Learned estimates of DFT results for known or invented materials (not first-principles results):

When amorphous Ga14Se53Si33 is calculated with ML-r²SCAN+rVV10 (remark: a learned potential made the glass), the Young's modulus (Y) is 27.4 GPa.